Properties predicted by machine learning for known or invented materials (not simulated directly)

With ML-r²SCAN with spin–orbit coupling, we obtain for rhombohedral CuCaSrAsI2 (R3m) a valence spin splitting of 0.3 meV.